crystal & method & remark & W$_{sep}$ [J/m^2] \\
\hline
RuAl (110)/Y$_2$SiO$_5$ (001) stack & ML-r2SCAN+rVV10 & this method failed a lab check & 1.1 \\